# Properties predicted by machine learning for real and hypothetical materials (not first-principles results)

At the ML-DFT-r2SCAN level, AgPt3Rh8 (P4/mmm) shows an ε″ (interband, 3 eV) of 13.7. According to ML-DFT-r2SCAN, Y4Ru5Mg (P4/mmm) has a longitudinal sound velocity v_L of 4.86 km/s. At the ML-DFT-r2SCAN level, PtPr2SrO6 (P-42m) (remark: 4f levels left out) shows an electronic band gap at the r2SCAN level without SOC of 2.37 eV. According to ML-DFT-r2SCAN, Ga9Rh3Ag2 (Cmcm) has an rms electron group velocity at E_F of 5.78 ×10⁵ m/s. At the ML-r2SCAN+rVV10 level, LiCu2KS2 (C2/m) shows an estimated SOC-corrected band gap of 1.65 eV. At the ML-DFT-r2SCAN level, Pd4RuY5 (P4/mmm) shows an E_coh per atom of 5.13 eV per atom. At the ML-DFT-r2SCAN level, Sc4NiIr2 (R-3m) shows a dip position in the reflection spectrum of 417 nm. At the ML-DFT-r2SCAN level, Ti2CO (P4/mmm) shows a vibrational Helmholtz free energy at 50 K of 72.3 meV atom⁻¹. At the ML-r2SCAN and HSE06 level, Mg2ZnMn2O7 (P-421m) shows an electronic polarizability α_e of 16.1 Å³ per formula unit. According to ML-r2SCAN shifted to the HSE06 gap, CuSnO3 (copper(II) stannate) (Pnma) has a V-number of 16.7. According to ML-DFT-r2SCAN, MgMn10Nb12Fe (P2/m) has an ε″ (interband, 0.75 eV) of 56. At the ML-DFT-r2SCAN level, Hg5SeS4 (R3m) shows an rms electron group velocity at E_F of 3.53 ×10⁵ m/s.